{"formula": "triclinic Lu3NbO7", "sg": "P1", "case": "neutral oxygen monovacancy, O-rich", "xc": "ML-r2SCAN meta-GGA", "defect formation enthalpy ΔHf [eV]": 5.92}
{"formula": "rhombohedral Y2TiRe3", "sg": "R-3m", "case": "neutral titanium monovacancy, Ti-rich", "xc": "ML-r2SCAN meta-GGA", "defect formation enthalpy ΔHf [eV]": 3.04}
{"formula": "monoclinic BaMnSi2S6", "sg": "C2/c", "case": "neutral sulfur monovacancy, S-rich", "xc": "ML-r2SCAN meta-GGA", "defect formation enthalpy ΔHf [eV]": 2.62}
{"formula": "tetragonal Mg2AlSi", "sg": "P4/mmm", "case": "neutral silicon monovacancy, Si-rich", "xc": "ML-r2SCAN meta-GGA", "defect formation enthalpy ΔHf [eV]": 0.43}
{"formula": "cubic Laves phase ScCo2", "case": "neutral cobalt monovacancy, Co-rich", "xc": "ML-r2SCAN meta-GGA", "defect formation enthalpy ΔHf [eV]": 1.69}
{"formula": "monoclinic BaPtO3", "sg": "C2/m", "case": "neutral oxygen monovacancy, O-rich", "xc": "ML-r2SCAN meta-GGA", "defect formation enthalpy ΔHf [eV]": 2.06}
{"formula": "rhombohedral LiSi2In3O8", "sg": "R-3m", "case": "neutral oxygen monovacancy, O-rich", "xc": "ML-r²SCAN+U", "defect formation enthalpy ΔHf [eV]": 4.59}
{"formula": "tetragonal Ba2FeO3F", "sg": "P4/nmm", "case": "neutral barium monovacancy, Ba-rich", "xc": "ML-r²SCAN+U", "defect formation enthalpy ΔHf [eV]": 7.64}
{"formula": "orthorhombic CuAg2P", "sg": "Cmmm", "case": "neutral phosphorus monovacancy, P-rich", "xc": "ML-r2SCAN meta-GGA", "defect formation enthalpy ΔHf [eV]": 0.93}
{"formula": "monoclinic KBe2B3O7", "sg": "C2/c", "case": "neutral oxygen monovacancy, O-rich", "xc": "ML-r2SCAN meta-GGA", "defect formation enthalpy ΔHf [eV]": 6.44}
{"formula": "orthorhombic BaNb8O14", "sg": "Pbam", "case": "neutral niobium monovacancy, Nb-rich", "xc": "ML-r2SCAN meta-GGA", "defect formation enthalpy ΔHf [eV]": 3.81}
{"formula": "tetragonal BiCuOS", "sg": "P4/nmm", "case": "neutral bismuth monovacancy, Bi-rich", "xc": "ML-r2SCAN meta-GGA", "defect formation enthalpy ΔHf [eV]": 1.57}
{"formula": "Au2O", "sg": "Pn-3m", "case": "neutral O vacancy, O-rich", "xc": "ML-r²SCAN+U", "defect formation enthalpy ΔHf [eV]": 1.27}
{"formula": "triclinic BVO4", "sg": "P-1", "case": "neutral oxygen monovacancy, O-rich", "xc": "ML-r²SCAN+U", "defect formation enthalpy ΔHf [eV]": 3.22}
{"formula": "Ba4N", "sg": "P-1", "case": "neutral N vacancy, N-rich", "xc": "ML-r2SCAN meta-GGA", "defect formation enthalpy ΔHf [eV]": 2.01}
{"formula": "PdOsAl2", "sg": "P21/m", "case": "neutral Al vacancy, Al-rich", "xc": "ML-r2SCAN meta-GGA", "defect formation enthalpy ΔHf [eV]": 2.78}
{"formula": "Cu3InBi2", "sg": "Pmc21", "case": "neutral Cu vacancy, Cu-rich", "xc": "ML-r²SCAN+rVV10", "defect formation enthalpy ΔHf [eV]": -0.20}
{"formula": "tetragonal Cu2Pt", "sg": "I4_1/amd", "case": "neutral copper monovacancy, Cu-rich", "xc": "ML-r2SCAN meta-GGA", "defect formation enthalpy ΔHf [eV]": 1.08}
{"formula": "tetragonal Sr2CO4", "sg": "P4_322", "case": "neutral strontium monovacancy, Sr-rich", "xc": "ML-r2SCAN meta-GGA", "defect formation enthalpy ΔHf [eV]": 9.10}
{"formula": "tetragonal SrAu2O2", "sg": "I4_1/amd", "case": "neutral strontium monovacancy, Sr-rich", "xc": "ML-r2SCAN meta-GGA", "defect formation enthalpy ΔHf [eV]": 6.43}
{"formula": "orthorhombic Pr2USe5", "sg": "Pnma", "case": "neutral praseodymium monovacancy, Pr-rich", "xc": "ML-r2SCAN meta-GGA", "defect formation enthalpy ΔHf [eV]": 5.91}
{"formula": "rhombohedral Mn2Fe3Mo(VO4)6", "sg": "R3", "case": "neutral oxygen monovacancy, O-rich", "xc": "ML-r²SCAN+U", "defect formation enthalpy ΔHf [eV]": 3.27}
{"formula": "Dy2TeO2", "sg": "Fddd", "case": "neutral O vacancy, O-rich", "xc": "ML-r²SCAN+rVV10", "defect formation enthalpy ΔHf [eV]": 6.77}
{"formula": "hexagonal YMgGa", "sg": "P-62m", "case": "neutral yttrium monovacancy, Y-rich", "xc": "ML-r2SCAN meta-GGA", "defect formation enthalpy ΔHf [eV]": 3.36}